Estimated by a model fitted to DFT

{"compound": "monoclinic HfO₂", "system": "W–Mo defect pair (W_Hf–Mo_Hf)", "method": "estimated HSE06", "remark": "shallow levels aren't counted", "transition level ε(+3/+2) measured from the VBM [eV]": 2.53}
{"compound": "3C-SiC", "space_group": "F-43m", "system": "S on C's site next to interstitial Cl", "method": "surrogate HSE06", "remark": "shallow levels aren't counted", "transition level ε(+3/+1) measured from the VBM [eV]": 0.94}
{"compound": "monoclinic ZrO₂", "space_group": "P2₁/c", "system": "Li–I defect pair (Li_Zr–I_O)", "method": "ML-predicted HSE06", "remark": "shallow levels aren't counted", "transition level ε(0/-2) measured from the VBM [eV]": 2.01}
{"compound": "diamond cubic Si", "space_group": "Fd-3m", "system": "Ag on Si's site next to Bi on Si's site", "method": "estimated HSE06", "remark": "shallow levels aren't counted", "transition level ε(+1/0) measured from the VBM [eV]": 0.33}